Surrogate-model predictions

a tetragonal Ti4O5 (101)/orthorhombic CuTe (001) stack was studied in surrogate r²SCAN+rVV10, where its work of separation equals 2 J/m^2.
I4/mcm W2B(211) on I4/mmm MoSi2(101) was studied in surrogate r²SCAN+rVV10, where its work of separation equals 4.5 J/m^2.
a TiSi2 (021) (Cmcm)/hexagonal NiAs (10-11) stack was studied in surrogate r²SCAN+rVV10, where its work of separation equals 2.5 J/m^2.
Within surrogate r²SCAN+rVV10, a hexagonal MoC (11-20)/hexagonal Zr (0001) stack is found to have a work of separation of 4.7 J/m^2.
Within surrogate r²SCAN+rVV10, a hexagonal Ti (10-10)/cubic Fe (100) stack is found to have a work of separation of 5.2 J/m^2.
a tetragonal Hf5Te4 (100)/rhombohedral Y2C (10-14) stack was studied in surrogate r²SCAN+rVV10, where its work of separation equals 1 J/m^2.
Within surrogate r²SCAN+rVV10, Pm-3m ScPt(111) on Fd-3m Ge(100) (remark: this method failed a lab check: work of separation) is found to have a work of separation of 2.3 J/m^2.
the brookite-type TiO2 (001)/Mg (0001) interface was studied in surrogate r²SCAN+rVV10 (remark: this method failed a lab check: a work of adhesion's change between two substrates), where its work of separation equals 1.4 J/m^2.